Estimated by a model fitted to DFT

## wurtzite GaN (P63mc), Be on Ga's site next to Y on Ga's site
ML-predicted HSE06 results
remark: shallow levels aren't counted
transition level above valence band (0/-1): 0.57 eV

## zinc-blende GaAs (F-43m), Ga on As's site next to Hf on Ga's site
ML-estimated HSE06 results
remark: shallow levels aren't counted
transition level below conduction band (+1/0): 1.19 eV

## C (Fd-3m), Al on C's site next to interstitial Cu
surrogate HSE06 results
remark: shallow levels aren't counted
transition level below conduction band (-1/-2): 0.21 eV

## 4H-SiC (P6<sub>3</sub>mc), niobium–vacancy pair moving on the carbon sublattice, q=-1
ML-r²SCAN results
migration barrier: 4.69 eV